Surrogate-model predictions

4H-SiC, substitutional Ag on the C site with the B-on-Si substitution as its nearest neighbour by surrogate HSE06 (remark: shallow levels aren't counted) → +1/0 charge-state transition energy above the VBM 0.87 eV
HfZrO4 in Pc, Sr on Hf's site next to Ta on Zr's site, an ordered alloy by ML-predicted HSE06 (remark: shallow levels aren't counted) → ε(-2/-3) − E_V 5.35 eV